Predictions of a model fitted to DFT for known or invented materials (not calculations)

With ML-r²SCAN+rVV10 with HSE06 band edges, we obtain for Zn(0001)/ZrO2-terminated BaZrO3(001) an n-type Schottky barrier height of 1.59 eV.
With ML-r²SCAN with HSE06 band edges, we obtain for an O vacancy defect in Ba3 Cd1 O9 Ta2 in P-3m1 (remark: further charges may be stable) a (+1/0) charge transition level above the VBM of 3.63 eV.
With ML-r²SCAN+rVV10, we obtain for Fm-3m Pt(110) on Pm-3m HfIr3(110) (remark: this method failed a lab check) an interfacial work of separation of 6.07 J m-2.
Calculations on an interstitial H atom in Pt1 Sb1 Tb1 in F-43m (under the most favorable growth conditions for the defect) with ML-r²SCAN with HSE06 band edges (remark: further charges may be stable) yield a midgap formation energy of 1.60 eV.
With ML-r2SCAN, we obtain for Ti8Al in Fmmm a plasma energy of 2.17 eV.
Calculations on Al6 F27 Rb1 Si2 in R32 with ML-r2SCAN yield a hole mass of 24.5 mₑ.
Calculations on a Pb vacancy defect in O3 Pb1 Sn1 in I4/mcm (under the most favorable growth conditions for the defect) with ML-r²SCAN with HSE06 band edges (remark: further charges may be stable) yield a midgap formation energy of 1.21 eV.
With ML-HSE06, we obtain for La2 Ni2 O5 in C2/c an E_form of -2.44 eV atom⁻¹.